According to ML-r2SCAN+rVV10, the C10H10N4O2S2 (110) surface (P-1, triclinic) has an ionization potential of 5.70 eV. At the ML-r2SCAN+rVV10 with HSE06 band edges level, CuAu(101) on wurtzite-type ZnO(11−20) shows an electron barrier of 0.38 eV. According to ML-r²SCAN, Ba2RhPdGe (Fmmm) has a predicted band gap of 0.00 eV. According to ML-r2SCAN+rVV10, CaEr2Te4 (P2/m) has a bulk modulus of 37.4 GPa. At the ML-r²SCAN level, Ga3WN5 (Pca21) (temperature: 300) shows a mean lattice thermal conductivity with one isotope of each element at 300 K by the Boltzmann equation in r2SCAN of 36 W/(m K). At the ML-r²SCAN level, Zn3Sr on amorphous ZrO2 (remark: a learned potential made the glass) shows a unrelaxed work of separation of 2.05 J/m². At the ML-r²SCAN level, the (211) surface of IrBeP (P4/nmm) shows a surface energy of 0.70 J/m². At the ML-r2SCAN+rVV10 with HSE06 band edges level, F on Tl's site in TlGe3SbTe5 (Cm) (remark: further charges may be stable) shows a transition level above valence band (+1/0) of 0.09 eV. At the ML-r2SCAN+rVV10 level, Pb(111) on C(0001) (graphite type) (remark: this method failed a lab check) shows a work of separation of 0.37 J/m². According to ML-r²SCAN, a neutral osmium monovacancy in Na5OsO6 (C2/m, monoclinic) (Os-rich) has a defect formation energy of 6.96 eV. At the ML-r2SCAN with HSE06 band edges level, a barium monovacancy in Ba6Nd2Ti4O17 (P6_3/mmc, hexagonal) (remark: further charges may be stable; 4f levels left out) shows a transition level above valence band (0/-1) of 0.67 eV. According to ML-r2SCAN+rVV10 with HSE06 band edges, cubic BaZrO3(100) deposited on orthorhombic Bi2TeO5(100) has a valence offset (film less substrate) of -0.43 eV.